Estimates for ideal, clean interfaces

Q: What does ML-estimated r2SCAN+rVV10 give for Pnma Ni3B(010) on I4/mmm MoSi2(110)?
A: The work of separation is 4.87 J/m².

Q: What does ML-estimated r2SCAN+rVV10 give for cubic CdF₂(111) on ε-GaSe(0001)?
A: The work of separation is 0.42 J/m².